Surrogate-model predictions for materials that may not exist

With ML-r2SCAN, we obtain for 76.5SnO$_{2}$-15.4In$_{2}$O$_{3}$-8Ga$_{2}$O$_{3}$ glass (mol%) (remark: a learned potential made the glass) a static dielectric constant of 15.
Calculations on Si$_{0.69}$Al$_{0.16}$Zr$_{0.15}$O$_{1.303}$N$_{0.411}$ glass with ML-r2SCAN (remark: a learned potential made the glass) yield a static dielectric constant of 7.4.
With ML-r2SCAN, we obtain for Hf$_{63}$N$_{10}$H$_{27}$ glass (2.211 g/cm3) (remark: a learned potential made the glass) a static dielectric constant of 16.
Calculations on 37.8In$_{2}$O$_{3}$-30.3Ga$_{2}$O$_{3}$-31.9ZnO glass (mol%) with ML-r2SCAN (remark: a learned potential made the glass) yield a static dielectric constant of 14.
Calculations on Si$_{0.51}$Al$_{0.49}$O$_{1.129}$N$_{0.417}$ glass with ML-r2SCAN (remark: a learned potential made the glass) yield a static dielectric constant of 7.3.
With ML-r2SCAN, we obtain for amorphous Ag56Ga32Zn9In3 oxide (remark: a learned potential made the glass) a static dielectric constant of 15.
With ML-r2SCAN, we obtain for 89.5SiO$_{2}$-7.7La$_{2}$O$_{3}$-2.8B$_{2}$O$_{3}$ glass (mol%) (remark: a learned potential made the glass) a static dielectric constant of 5.9.
With ML-r2SCAN, we obtain for amorphous Bi57Ta43 oxide (remark: a learned potential made the glass) a static dielectric constant of 26.
With ML-r2SCAN, we obtain for amorphous Sn78Hf19In3 oxide (remark: a learned potential made the glass) a static dielectric constant of 15.
With ML-r2SCAN, we obtain for 81.8Al$_{2}$O$_{3}$-18.2TiO$_{2}$ glass (mol%) (remark: a learned potential made the glass) a static dielectric constant of 10.
Calculations on In$_{20}$Se$_{75}$Te$_{5}$ glass with ML-r2SCAN (remark: a learned potential made the glass) yield a static dielectric constant of 17.
With ML-r2SCAN, we obtain for Si$_{76}$N$_{6}$H$_{18}$ glass (2.137 g/cm3) (remark: a learned potential made the glass) a static dielectric constant of 14.
Calculations on 57.5Ga$_{2}$O$_{3}$-42.5SnO$_{2}$ glass (mol%) with ML-r2SCAN (remark: a learned potential made the glass) yield a static dielectric constant of 12.
Calculations on amorphous Zr36Te32Bi32 oxide with ML-r2SCAN (remark: a learned potential made the glass) yield a static dielectric constant of 21.
With ML-r2SCAN, we obtain for 92.3Al$_{2}$O$_{3}$-7.7SiO$_{2}$ glass (mol%) (remark: a learned potential made the glass) a static dielectric constant of 8.
Calculations on amorphous Hf55Si39Ta6 oxide with ML-r2SCAN (remark: a learned potential made the glass) yield a static dielectric constant of 11.